Task: estimate the ML model of a dielectric-dependent hybrid+SOC result for the junction between LaxBi1−xScO3 (x = 0.5) and KTaO3 on SrTiO3(001) (remark: this method failed a lab check).
Answer: conduction band offset of KTaO3 with respect to La0.5Bi0.5ScO3 -1.1 eV

Task: estimate the ML-r2SCAN result for Zn at infinite dilution in cubic W [Pm-3n].
Answer: heat of solution ΔH_sol from the pure element 1.0 eV